# Surrogate-model predictions for materials that may not exist

1. germanium(111)/PtZn interface: ML-r2SCAN with HSE06 band edges (remark: this method failed a lab check) n-type SBH 0.66 eV
2. InGaAs2(001)/NbPd3 interface: ML-r2SCAN with HSE06 band edges (remark: this method failed a lab check) n-type SBH 0.00 eV
3. boron phosphide (001)/lanthanum dicarbide interface: ML-r2SCAN with HSE06 band edges (remark: this method failed a lab check) n-type SBH 0.91 eV
4. CaMg2 on Si(111), with segregated P: ML-r2SCAN with HSE06 band edges (remark: this method failed a lab check) n-type SBH 0.40 eV
5. O-terminated diamond(110)/titanium phosphide interface: ML-r2SCAN with HSE06 band edges (remark: this method failed a lab check) n-type SBH 3.22 eV
6. TaIr on F-terminated diamond(001): ML-r2SCAN with HSE06 band edges (remark: this method failed a lab check) n-type SBH 0.92 eV
7. germanium(111)/VNi2Ga interface: ML-r2SCAN with HSE06 band edges (remark: this method failed a lab check) n-type SBH 0.51 eV
8. gallium arsenide (110)/Ag3In interface: ML-r2SCAN with HSE06 band edges (remark: this method failed a lab check) n-type SBH 0.82 eV
9. AlGaN2(000-1)/YGa6 interface: ML-r2SCAN with HSE06 band edges (remark: this method failed a lab check) n-type SBH 1.82 eV
10. silicon(111)/Ni4B3 interface, with Se segregation: ML-r2SCAN with HSE06 band edges (remark: this method failed a lab check) n-type SBH 0.32 eV
11. GdB2 on GaN(0001): ML-r2SCAN with HSE06 band edges (remark: this method failed a lab check; 4f levels left out) n-type SBH 0.62 eV
12. silicon(111)/Sc5Si3 interface, with Hf segregation: ML-r2SCAN with HSE06 band edges (remark: this method failed a lab check) n-type SBH 0.17 eV